A fitted model's guesses for possibly hypothetical materials (not calculations).

| Formula | Space group | Functional | Atomization energy per atom with SOC [eV atom⁻¹] |
|---|---|---|---|
| Sr2Pd4Ge3Bi | P-4m2 | ML-r2SCAN | 4.0 |
| NbPdP2 | Pnma | ML-r2SCAN | 5.1 |
| Tl2PbCl4F2 | C2/m | ML-r2SCAN+rVV10 | 2.9 |
| ScRuNOF6 | Imm2 | ML-r2SCAN | 4.8 |
| CaAg2Au4In | R-3m | ML-r2SCAN | 3.4 |
| Sc4N2Pt | R-3m | ML-r2SCAN | 5.9 |
| LaNi2Zn | R-3m | ML-r2SCAN | 4.0 |
| GeHfS | C2/m | ML-r2SCAN+rVV10 | 5.6 |
| HfCrP | Pnma | ML-r2SCAN | 5.3 |
| NbRhNi | Pmmm | ML-r2SCAN | 5.7 |
| NiTiMoCr | F-43m | ML-r2SCAN | 4.6 |
| BaLu2Te4 | Pnma | ML-r2SCAN | 4.4 |
| NbMo4Si3 | I4/mcm | ML-r2SCAN | 5.8 |
| InPd5Bi | P4/mmm | ML-r2SCAN | 3.9 |
| Mn5Ga2Sn | I4/mmm | ML-r2SCAN | 3.2 |
| Fe2Ag5Au5 | C2/m | ML-r2SCAN | 3.5 |
| La3AuSiI7 | P63 | ML-r2SCAN+rVV10 | 3.8 |
| Mg7IrAl2 | Imma | ML-r2SCAN | 2.6 |
| Rh3MoB2 | Fmm2 | ML-r2SCAN | 6.0 |
| FeSb2PtS8 | C2/m | ML-r2SCAN+rVV10 | 3.6 |
| Ba2Cd3Bi4 | Cmce | ML-r2SCAN+rVV10 | 2.4 |
| TbClNb | I4mm | ML-r2SCAN | 5.1 |
| MoAu4Zn2 | I4/mmm | ML-r2SCAN | 3.3 |
| LiLaZn2S4 | I-42m | ML-r2SCAN | 4.0 |